Compound & Space group & System & Theory & IP [eV] \\
\hline
orthorhombic CdCaSrAsP & Cmc2_1 & (010) face, from the bulk band edges & ML-HSE & 3.11 \\
orthorhombic CrZnMg2N4 & Pmn2_1 & (110) face, from the bulk band edges & ML-r²SCAN & 4.54 \\
monoclinic NpSrRa2O6 & P2_1/c & (010) face, from the bulk band edges & ML-HSE & 6.08 \\
monoclinic V3Cu2O8 & C2/m & (120) face, from the bulk band edges & ML-HSE & 6.86 \\